ordered Hf0.5Zr0.5Pd3 [Fm-3m, #225]; ML-r2SCAN meta-GGA; bulk modulus B: 193 GPa
In7GaAs8 [F-43m]; ML-r2SCAN+rVV10 (remark: without LO-TO splitting); highest Γ-point phonon frequency: 237 cm-1